Learned estimates of DFT results for materials that may not exist.

formula & space group & case & method & remark & result \\
\hline
TeO2 & Fdd2 & N on Te's site & ML-r2SCAN with HSE06 band edges & further charges may be stable & transition level above valence band (0/-1) 1.40 eV \\
In4Li5Si6O20 & #1 & - & ML-r2SCAN+U & - & formation energy -2.59 eV per atom \\
Ta2Mn2W3O13 & P-42m & (001) surface, from the bulk band edges & ML-r2SCAN+U & - & ionization potential 4.72 eV \\
C4H10N16O8 & #2 & - & ML-HSE06 & - & predicted band gap 3.24 eV \\
TiGeRuO6 & #4 & (101) surface, from the bulk band edges & ML-HSE06 & - & ionization potential 7.41 eV \\
amorphous Ge25Si16Se59 & - & - & ML-r2SCAN+rVV10 & a learned potential made the glass & formation energy -0.26 eV/atom \\
Ru3Ir on amorphous HfO2 & - & - & ML-r2SCAN & a learned potential made the glass; this method failed a lab check & effective work function 4.44 eV \\
MgSiO3 & #62 & - & ML-r2SCAN & - & mean lattice thermal conductivity with one isotope of each element at 300 K by the Boltzmann equation in r2SCAN 16.8 W/(m K) \\
(P2O5)0.96(Bi2O3)0.04 glass & - & - & ML-r2SCAN with HSE06's shift & a learned potential made the glass; this method failed a lab check & predicted Tauc gap 6.33 eV \\
FeGa8ScY & #123 & - & ML-r2SCAN & - & plasma frequency 4.37 eV \\
Y5Si3/SiGe (110) interface & - & - & ML-r2SCAN & - & interface energy 0.11 J/m² \\
interface of CdxMg1−xTe (x = 0.3125) with ZnxCd1−xTe (x = 0.4375) grown on CdTe(001) & - & - & ML-HSE06 + SOC & this method failed a lab check & electron barrier from the first layer into the second -0.48 eV \\
Ra4AlTaO8 & Cmmm & at 300 K & ML-r2SCAN & - & isotopically pure lattice thermal conductivity 4.1 W/(m K) \\
rock-salt NiO (100) deposited on rhombohedral KNdTe2 (0001) & - & - & ML-r2SCAN+rVV10 with HSE06 band edges & 4f levels left out & valence offset (film less substrate) -2.86 eV \\
Sr2Ca2CoAs3Pt5 & #194 & - & ML-r2SCAN & - & formation energy -0.97 eV per atom \\
BePb3/HfO2 stack & - & - & ML-r2SCAN & a learned potential made the glass & unrelaxed work of separation 0.98 J/m² \\
Ir2MnSe2S2 & #216 & - & ML-r2SCAN & without LO-TO splitting & highest zone-center phonon frequency 365 cm⁻¹ \\
Si20As32Te5S43 glass & - & - & an ML model of a learned potential & - & density 2.72 g/cm³ \\
InScAc2O6 & #14 & - & ML-r2SCAN & - & shear modulus 73 GPa \\
B3N & #182 & (10-10) surface & ML-r2SCAN & - & surface energy 2.47 J/m² \\
Zn9Sb26Te65 glass & - & - & ML-r2SCAN+rVV10 & a learned potential made the glass & density 5.78 g/cm³ \\
InZnPdSc & #216 & (331) surface & ML-r2SCAN & - & surface energy 1.28 J/m² \\
Zn2SrMgO4 & #121 & neutral O-site vacancy, oxygen-rich environment & ML-r2SCAN & - & formation energy 4.85 eV \\
tetragonal FePd (001)/cubic Lu2Ti2O7 (110) & - & - & ML-r2SCAN+rVV10 & this method failed a lab check & work of separation 1.38 J/m² \\